## Ti with Hf in solid solution (900 K)
ML-r²SCAN results
free energy of grain boundary segregation: -0.14 eV

## crystalline Ru on amorphous SiO2
ML-r²SCAN results
remark: a learned potential made the glass
rigid work of separation: 0.71 J/m²

## CuAl contact on In2AsP(110)
ML-r²SCAN results
interface energy per unit area: 0.95 J/m²

## MnN9Nb4Ti3 (No. 225)
ML-r²SCAN results
G: 163 GPa